Machine-learning estimates, not calculations

α-Al2O3, Te_O–V_O complex in the 0 charge state | ML-estimated r2SCAN | migration barrier 4.83 eV
wurtzite GaN, nearest-neighbour configuration of substitutional B on the Ga site and W on the Ga sublattice | ML-HSE06 | binding energy (positive if they attract) (B_Ga(0) + W_Ga(+2) → B_Ga–W_Ga(+2)) 0.28 eV